Learned estimates of DFT results for known or invented materials (not first-principles results)

When Sr35Al26Si4Au (0001) in P6_3/m is calculated with ML-r²SCAN, the γ_surf is 0.61 J m⁻².
We ran ML-r2SCAN+rVV10 on Ge2O3(TeO4) in Pmn2_1 (remark: without LO-TO splitting) and found that its ω_max(Γ) is 996 1/cm.
When Zr5O9 in P1 is calculated with ML-r2SCAN+U, the effective mass of holes is 2.43 m₀.
When a film of Fm-3m TiN(100) on Pnma Ni2Ge(100) is calculated with ML-r2SCAN+rVV10 (remark: this method failed a lab check), the interfacial work of separation is 2.40 J m⁻².
We ran ML-r2SCAN+D4 on the (0001) surface of AlSSe in R-3m and found that its IP is 6.13 eV.
We ran ML-HSE on amorphous Si63Mg37 oxynitride with 33% N (remark: a learned potential made the glass) and found that its estimated bandgap energy with band tails included is 4.28 eV.
When K2NaInSbP in Cmce is calculated with ML-r2SCANh, the total (electronic + ionic) dielectric constant is 11.7.
When InFe2As3Pd2 in P3 is calculated with ML-r2SCAN, quasi-harmonic to first order, the direction-averaged linear expansion coefficient αL(300 K) computed with the r2SCAN functional is 15.2 ppm/°C.
We ran ML-r2SCAN+rVV10 on Fr5Rb5Br2Cl8 in I4/m and found that its effective mass of electrons is 0.39 m₀.
When Pmn21 AgCu2PS4(010) on P63mc CdS(11-20) is calculated with ML-r2SCAN+rVV10 (remark: this method failed a lab check), the interfacial work of separation is 0.41 J m⁻².
When interstitial O in Y2Mo3O12 in Pba2 is calculated with ML-HSE (remark: further charges may be stable), the (0/+) charge transition level above the VBM is 1.41 eV.
We ran ML-r²SCAN on Ca2Co2SiO7 in Fmm2 and found that its estimated energy band gap is 0.74 eV.
When Mo8Ga4Se88 glass is calculated with ML-r²SCAN (remark: a learned potential made the glass), the total dielectric constant (electronic + ionic) is 9.7.
When CuZn5 in P-6m2 is calculated with ML-r²SCAN, the ħω_p is 7.95 eV.
When Mn3ZnPd4 in P4/mmm is calculated with ML-r²SCAN, the shear modulus is 66 GPa.
When interstitial H in Hg4BeSe5 in I-4 is calculated with an ML model of the study of a defect (r2SCAN+rVV10, against HSE06's band edges) (remark: further charges may be stable), the E_form (mid-gap Fermi level, growth conditions favoring the defect) is 0.88 eV.